Within ML-r2SCAN with spin–orbit coupling, Zr2PON (space group P6_3mc) is found to have a r2SCAN-calculated gap including spin-orbit effects of 0.71 eV.
Within ML-r2SCAN with spin–orbit coupling, Rb3ScSi2O7 (space group P-1) is found to have a r2SCAN-calculated gap including spin-orbit effects of 4.77 eV.
Within ML-r2SCAN with spin–orbit coupling, Cs2Cd2Te2S (space group P2_1) is found to have a r2SCAN-calculated gap including spin-orbit effects of 2.01 eV.
C6H4BrCs2As5 (space group Cc) was studied in ML-r2SCAN with spin–orbit coupling, where its r2SCAN-calculated gap including spin-orbit effects equals 2.15 eV.
Ac2SbH2Br (space group P-3m1) was studied in ML-r2SCAN with spin–orbit coupling, where its r2SCAN-calculated gap including spin-orbit effects equals 1.32 eV.
NaRbSnTeS2 (space group C2/m) was studied in ML-r2SCAN with spin–orbit coupling, where its r2SCAN-calculated gap including spin-orbit effects equals 1.74 eV.
Within ML-r2SCAN with spin–orbit coupling, CsK3Mg4F12 (space group Cmcm) is found to have a r2SCAN-calculated gap including spin-orbit effects of 7.86 eV.
VH6I2 (space group C2/m) was studied in ML-r2SCAN with spin–orbit coupling, where its r2SCAN-calculated gap including spin-orbit effects equals 2.16 eV.
Within ML-r2SCAN with spin–orbit coupling, ScNbNi2Sn2 (space group Immm) is found to have a r2SCAN-calculated gap including spin-orbit effects of 0.32 eV.
Within ML-r2SCAN with spin–orbit coupling, BaY5SeO7 (space group P-1) is found to have a r2SCAN-calculated gap including spin-orbit effects of 0.46 eV.
BaGa2N2 (space group Pnma) was studied in ML-r2SCAN with spin–orbit coupling, where its r2SCAN-calculated gap including spin-orbit effects equals 1.20 eV.
Cs3Ca2PaS6 (space group C2/m) was studied in ML-r2SCAN with spin–orbit coupling, where its r2SCAN-calculated gap including spin-orbit effects equals 2.22 eV.
Within ML-r2SCAN with spin–orbit coupling, Na2KInP2 (space group Ibam) is found to have a r2SCAN-calculated gap including spin-orbit effects of 1.39 eV.
Within ML-r2SCAN with spin–orbit coupling, Hf2ThZrSe8 (space group F-43m) is found to have a r2SCAN-calculated gap including spin-orbit effects of 0.82 eV.
Si10H9BrO (space group P21) was studied in ML-r2SCAN with spin–orbit coupling, where its r2SCAN-calculated gap including spin-orbit effects equals 2.20 eV.
FrClF3 (space group I4/mmm) was studied in ML-r2SCAN with spin–orbit coupling, where its r2SCAN-calculated gap including spin-orbit effects equals 3.45 eV.